Rough figures, taken from calculations and perturbed at random

O at an interstitial site with Sn on the Hf sublattice as its nearest neighbour in monoclinic HfO2 was studied in approximate HSE06, where its complex binding energy for total charge +2 equals 0.11 eV.
Interstitially diffusing Cl with charge +1 in wurtzite GaN was studied in approximate HSE06, where its long-range migration barrier (in all three dimensions) equals 1.06 eV.
The oxygen vacancy paired with the oxygen vacancy in m-ZrO2 was studied in approximate HSE06, where its location of ε(+1/0) above the valence band edge equals 4.22 eV.
A vanadium dopant on a silicon site complexed with silicon on the carbon site in 4H-SiC was studied in approximate hybrid DFT (HSE06), where its binding energy (Si_C^{+1} + vanadium_Si^{+1} + h⁺ → (Si_C-vanadium_Si)^{+3}, > 0 is attractive) equals 1.74 eV.
One C atom in place of a host Al atom paired with the Zn-on-Al substitution at nearest-neighbour distance in α-Al2O3 in R-3c was studied in approximate HSE06, where its +1/0 thermodynamic level below the CBM equals 6.5 eV.
Fe on Ga's site next to N on O's site in monoclinic Ga2O3 was studied in approximate HSE06, where its complex binding energy, Fe_Ga(0) + N_O(+1) → Fe_Ga–N_O(+1) equals -0.09 eV.
C substituting for O immediately neighbouring B occupying one Si site in alpha-quartz SiO2 in P3221 was studied in approximate HSE06, where its binding energy of the pair in charge state 0 equals 3.84 eV.
In in place of one Si atom next to a Si vacancy in silicon was studied in approximate HSE06, where its energy gain upon In_Si(-1) + v_Si(-1) → In_Si–v_Si(-2) equals 1.85 eV.